Surrogate-model predictions for real and hypothetical materials.

Within ML-r²SCAN+rVV10 with HSE06 band edges, YFeO3(110) on an AgAlTe2(110) substrate is found to have a valence offset (film less substrate) of -2.22 eV.
Within ML-r²SCAN+rVV10 with HSE06 band edges, BiAlO3(11-20) on an YNiSb(110) substrate is found to have a valence offset (film less substrate) of -3.04 eV.
Within ML-r²SCAN+rVV10 with HSE06 band edges, Pnma BaCl2(001) on P-421m BaTe3(101) is found to have a valence offset (film less substrate) of -2.43 eV.
Within ML-r²SCAN+rVV10 with HSE06 band edges, ZnAs(100) on a RbTmS2(0001) substrate (remark: 4f levels left out) is found to have a valence offset (film less substrate) of -0.51 eV.
Within ML-r²SCAN+rVV10 with HSE06 band edges, Rb2S3(010) on a SrCaSi(100) substrate, fit 2 is found to have a valence offset (film less substrate) of -1.92 eV.
LaYO3(100) on an InGaAs2(100) [zincblende (110)] substrate was studied in ML-r²SCAN+rVV10 with HSE06 band edges, where its valence offset (film less substrate) equals -2.76 eV.
cubic La2O3(110) on a BaO2(001) substrate was studied in ML-r²SCAN+rVV10 with HSE06 band edges, where its valence offset (film less substrate) equals -0.29 eV.
Within ML-r²SCAN+rVV10 with HSE06 band edges, Al6Ge5(10-11) on a Ca2Ge(100) substrate is found to have a valence offset (film less substrate) of 0.00 eV.
Within ML-r²SCAN+rVV10 with HSE06 band edges, Pna21 ZnSiN2(010) on Fm-3m Xe(111) is found to have a valence offset (film less substrate) of 1.06 eV.
Within ML-r²SCAN+rVV10 with HSE06 band edges, Pnma CaSnO3(100) on Fm-3m Cs2ZrCl6(110) is found to have a valence offset (film less substrate) of 0.61 eV.
Pbca ZnSb(100) on C2/c SrAl4O7(100) was studied in ML-r²SCAN+rVV10 with HSE06 band edges, where its valence offset (film less substrate) equals 2.93 eV.
Bi2O2Se(101) on a Na2Se(110) substrate was studied in ML-r²SCAN+rVV10 with HSE06 band edges, where its valence offset (film less substrate) equals 0.31 eV.
Within ML-r²SCAN+rVV10 with HSE06 band edges, InGaP2(100) [zincblende (110)] on a Ta2O5(100) substrate is found to have a valence offset (film less substrate) of 3.24 eV.
Ba3In2O6(001) on a Ba3As2O8(0001) substrate was studied in ML-r²SCAN+rVV10 with HSE06 band edges, where its valence offset (film less substrate) equals 1.46 eV.
BiFeO3(11-20) on a K2PtCl6(110) substrate was studied in ML-r²SCAN+rVV10 with HSE06 band edges, where its valence offset (film less substrate) equals 0.94 eV.
Cs2PbCl6(111) on a BaMoO4(101) substrate, fit 2 was studied in ML-r²SCAN+rVV10 with HSE06 band edges, where its valence offset (film less substrate) equals -0.91 eV.
Within ML-r²SCAN+rVV10 with HSE06 band edges, ScAl3N4(010) [wurtzite (11-20)] on a hexagonal YP(11-20) substrate is found to have a valence offset (film less substrate) of -1.97 eV.
Within ML-r²SCAN+rVV10 with HSE06 band edges, Pmn21 Cu2ZnSiS4(110) on Fd-3m ZnAl2O4(100) is found to have a valence offset (film less substrate) of 3.02 eV.
Within ML-r²SCAN+rVV10 with HSE06 band edges, Xe(100) on a ZnO(10-10) substrate is found to have a valence offset (film less substrate) of -1.54 eV.
Within ML-r²SCAN+rVV10 with HSE06 band edges, Bi2Se3O10(100) on a CdTe(110) substrate, fit 2 is found to have a valence offset (film less substrate) of -3.07 eV.
Ba2MgWO6(110) on a Ba3V2O8(01-12) substrate was studied in ML-r²SCAN+rVV10 with HSE06 band edges, where its valence offset (film less substrate) equals 0.53 eV.
I-4 ZnGa2Te4(100) on Pnma MoO3(100) was studied in ML-r²SCAN+rVV10 with HSE06 band edges, where its valence offset (film less substrate) equals 2.71 eV.
Ca2Nb2O7(110) on a HgCdO2(100) substrate was studied in ML-r²SCAN+rVV10 with HSE06 band edges, where its valence offset (film less substrate) equals 0.46 eV.
P63/mmc CuAlO2(11-20) on Fd-3m Ge(100), fit 2 was studied in ML-r²SCAN+rVV10 with HSE06 band edges, where its valence offset (film less substrate) equals -1.86 eV.
Within ML-r²SCAN+rVV10 with HSE06 band edges, InN(11-20) on a trigonal GeO2(10-10) substrate is found to have a valence offset (film less substrate) of 2.24 eV.
P2/c MgWO4(11-1) on Pm-3m SrTiO3(100) was studied in ML-r²SCAN+rVV10 with HSE06 band edges, where its valence offset (film less substrate) equals -0.99 eV.
Within ML-r²SCAN+rVV10 with HSE06 band edges, Cu2SiSe3(010) on a CdAs2O6(10-10) substrate is found to have a valence offset (film less substrate) of 3.59 eV.
Within ML-r²SCAN+rVV10 with HSE06 band edges, ZnSe(100) on an AlInN2(100) [wurtzite (11-20)] substrate is found to have a valence offset (film less substrate) of -0.05 eV.
TaVO5(100) on a trigonal SiO2(10-10) substrate was studied in ML-r²SCAN+rVV10 with HSE06 band edges, where its valence offset (film less substrate) equals 1.07 eV.
Within ML-r²SCAN+rVV10 with HSE06 band edges, Ta2O5(100) on a trigonal SiO2(01-11) substrate is found to have a valence offset (film less substrate) of 0.60 eV.
Sr2SnS4(010) on a GaAs(100) substrate, fit 2 was studied in ML-r²SCAN+rVV10 with HSE06 band edges, where its valence offset (film less substrate) equals -2.02 eV.
Within ML-r²SCAN+rVV10 with HSE06 band edges, Cu2ZnGeTe4(100) on an InVO4(011) substrate, fit 2 is found to have a valence offset (film less substrate) of 3.52 eV.